Machine-learning estimates, not calculations

compound & method & remark & W$_{sep}$ [J/m²] \\
\hline
Zr(0001)/TaN(110) (rock salt type) stack & ML-r2SCAN+rVV10 & this method has passed no lab check, and failed one on pairs that react & 4.33 \\
Pt(100) [Fm$\bar{3}$m] grown on CaGa$_2$As$_2$(11$\bar{2}$0) [R$\bar{3}$m] & ML-r2SCAN+rVV10 & this method failed a lab check: work of separation & 3.39 \\
YGe(010) [Cmcm] grown on KCuO$_2$(010) [Cmcm] & ML-r2SCAN+rVV10 & this method failed a lab check: work of separation & 2.55 \\
Sr(001)/TiAl-terminated antiperovskite-structured Ti$_3$AlC(111) stack & ML-r2SCAN+rVV10 & this method has passed no lab check, and failed one on pairs that react & 1.68 \\
Ni(001)/C-terminated tungsten carbide-structured WC(0001) stack & ML-r2SCAN+rVV10 & this method has passed no lab check, and failed one on pairs that react & 6.43 \\
TiTc(110) [Pm$\bar{3}$m] grown on CoGe$_2$(201) [Cmce] & ML-r2SCAN+rVV10 & - & 4.07 \\
BaO(100) [Fm$\bar{3}$m] grown on Y$_2$S$_3$(10$\bar{1}$) [P2$_1$/m] & ML-r2SCAN+rVV10 & - & 0.83 \\
Nb$_6$C$_5$(11$\bar{1}$) [C2/m] grown on Be(10$\bar{1}$1) [P6$_3$/mmc] & ML-r2SCAN+rVV10 & - & 3.2 \\
NbAs$_2$(001) [C2/m] grown on TiAl$_3$(112) [I4/mmm] & ML-r2SCAN+rVV10 & - & 3 \\
TiAl(101) [P4/mmm] grown on MoSe$_2$(0001) [P6$_3$/mmc] & ML-r2SCAN+rVV10 & this method failed a lab check: work of separation & 0.98 \\
P63/mmc Ru(10-10) on P-3m1 PtSe2(0001) & ML-r2SCAN+rVV10 & - & 1.88 \\
I4/mmm Pa(110) on Ccce AuSn4(001) & ML-r2SCAN+rVV10 & - & 2.39 \\